We used a machine-learned model to estimate what the named method would give for every value below; these are not calculations or measurements. Some random noise has been added.

If you need the association energy (positive means attraction) for neutral pair from neutral constituents for a vacancy of Hf next to Mg on Hf's site in HfSiO4 (I41/amd), ML-estimated HSE gives 0.3 eV.
ML-estimated HSE | the (Mn(i) + Fe(Sn)) complex in rutile SnO2 (P4_2/mnm, No. 136) | pair binding energy for neutral defects (positive means attraction) | about 4.03 eV
For In on Ga's site next to interstitial Ti in zinc-blende GaSb (F-43m), the E_bind for neutral defects (positive means attraction) expected from ML-estimated HSE is 0.44 eV.
Our ML-estimated HSE estimate of the pair binding energy (neutral defects, energy cost of separating the pair) for the (Cl$_{i}$ + O$_{i}$) complex in zinc-blende CdTe is about 0.9 eV.
Here the pair binding energy (positive if bound) for neutral pair from neutral constituents for interstitial Ta next to interstitial vanadium in HfO2 (Pca21) is given by ML-estimated HSE as about 0.07 eV.
Density functional theory with ML-estimated HSE puts the pair binding energy (energy cost of separating the pair) for neutral defects for F on O's site next to P on O's site in alpha-quartz GeO2 (P3121) at 2.93 eV.
ML-estimated HSE puts the binding energy (energy released when two neutral defects form a neutral pair) for the tellurium-on-Se substitution and substitutional carbon on the W site in adjacent positions in the WSe2 monolayer lattice at 0.46 eV.
In the ML-estimated HSE description of an interstitial O atom next to a Se dopant on a N site (O(i)–Se(N)) in 2H-AlN, the binding energy (> 0 is attractive) for neutral defects is 3.02 eV.
